Values estimated by a neural network for materials that may not exist.

ML-r²SCAN+rVV10 run on Co₂NbNiSn₅ (P6̄2m) finished: volume = 18.4 Å³ per atom